Surrogate-model predictions

trigonal Ni2In3(0001) grown on orthorhombic OsSb2(010)
functional: estimated r2SCAN+rVV10
remark: this method failed a lab check: work of separation
W_sep: 1.65 J/m²

Na(110) on WB(112) (α-MoB structure)
functional: estimated r2SCAN+rVV10
remark: this method has passed no lab check, and failed one on pairs that react
W_sep: 1.48 J/m²

cubic Cu(111) grown on cubic KHgF3(110)
functional: estimated r2SCAN+rVV10
remark: this method failed a lab check: work of separation
W_sep: 1.59 J/m²

cubic Cs(100) grown on cubic ThSe(100)
functional: estimated r2SCAN+rVV10
W_sep: 0.3 J/m²

Pnma PtSi(100) on Pmmn RuB2(001)
functional: estimated r2SCAN+rVV10
W_sep: 3.63 J/m²

cubic YRh2(111) grown on cubic VRh3(100)
functional: estimated r2SCAN+rVV10
W_sep: 4.03 J/m²

hexagonal Ti(10-10) grown on tetragonal CsN3(110)
functional: estimated r2SCAN+rVV10
remark: this method failed a lab check: work of separation
W_sep: 0.77 J/m²

tetragonal AlGaAs2(100) [zincblende (110)] grown on tetragonal CaHBr(001)
functional: estimated r2SCAN+rVV10
W_sep: 0.22 J/m²